ML-r2SCAN meta-GGA predicts that V_S⁰ in NiThS2 (#14) (sulfur-rich environment) has an energy of formation of 3.76 eV. ML-r2SCAN meta-GGA gives V_Ag⁰ in Mg5Ag6Zn (#71) (silver-rich environment) an energy of formation of 0.62 eV. ML-r2SCAN meta-GGA predicts that V_Mg⁰ in ordered Hg0.25Mg0.75O (#31) (magnesium-rich environment) has an energy of formation of 8.86 eV. ML-r2SCAN meta-GGA predicts that V_O⁰ in PbB2O4 (#13) (oxygen-rich environment) has an energy of formation of 5.53 eV.